Machine-learning estimates, not calculations

* bulk 2H-MoS2, Cl on S's site next to Sr on Mo's site: ML-predicted HSE06 (remark: shallow levels aren't counted) transition level above valence band (+1/0) 0.06 eV
* cubic BAs (space group F-43m), Ba on B's site next to Mn on B's site: ML-estimated HSE06 (remark: shallow levels aren't counted) thermodynamic charge transition level (+1/0) from the valence band 0.62 eV
* fluorite CaF2, one C atom in place of a host F atom adjacent to a single Sr atom replacing Ca: ML-predicted HSE06 (remark: shallow levels aren't counted) transition level above valence band (+2/+1) 4.2 eV
* HfO2 (space group Pca21), Fe_Hf substitutional defect in the first coordination shell of the Ta_Hf substitutional defect: ML-HSE06 (remark: shallow levels aren't counted) -1/-2 level relative to the VBM 5.02 eV
* anatase TiO2, Si_Ti-C_i complex: estimated HSE06 (remark: shallow levels aren't counted) transition level above valence band (+1/0) 3.53 eV
* hafnon, HfSiO4, Ti on Si's site next to interstitial Cu: ML-estimated HSE06 (remark: shallow levels aren't counted) +3/+2 level relative to the VBM 0.51 eV
* quartz (SiO2) (space group P3221), C on O's site next to Re on Si's site: estimated HSE06 (remark: shallow levels aren't counted) transition level above valence band (+4/+2) 0.33 eV
* zinc-blende GaAs (space group F-43m), nearest-neighbour pair of Se at a site normally held by As and the O_As substitutional defect: ML-predicted HSE06 (remark: shallow levels aren't counted) +2/0 level relative to the VBM 0.54 eV
* wurtzite GaN, 1NN complex of the Ga monovacancy with a vacant Ga site: ML-HSE06 (remark: shallow levels aren't counted) (0/-1) level measured from the valence band maximum 1.6 eV
* bixbyite In2O3 (space group Ia-3), Sr on In's site next to interstitial F: ML-estimated HSE06 (remark: shallow levels aren't counted) transition level for +1/0 relative to the VBM 0.42 eV
* cubic ZnTe, Al-on-Zn substitution and a single Ge atom replacing Zn on neighbouring sites: ML-estimated HSE06 (remark: shallow levels aren't counted) +3/+1 ionization level above the VBM 0.53 eV
* β-Ga2O3, P replacing an O atom paired with a Sr atom occupying a Ga site: estimated HSE06 (remark: shallow levels aren't counted) (0/-1) level measured from the valence band maximum 3.13 eV
* Hf0.5Zr0.5O2 in hafnia's polar orthorhombic form, with Hf and Zr in alternate (001) planes, first-neighbour pair formed by Ta on the Hf sublattice and one C atom in an interstitial position: estimated HSE06 (remark: shallow levels aren't counted) -1/-2 thermodynamic level (from VBM) 4.9 eV
* 4H-SiC, Na_C-Sc_C pair: surrogate HSE06 (remark: shallow levels aren't counted) ε(+4/+3) above the valence band maximum 0.02 eV
* α-Al2O3 (space group R-3c), nearest-neighbor pair of Li in place of one Al atom and a La atom occupying an Al site: ML-predicted HSE06 (remark: shallow levels aren't counted) +2/+1 charge-state transition energy above the VBM 0.29 eV
* rutile SnO2, single Ga atom replacing Sn in the first coordination shell of a single I atom replacing O: ML-estimated HSE06 (remark: shallow levels aren't counted) +1/0 level, VBM-referenced 0.98 eV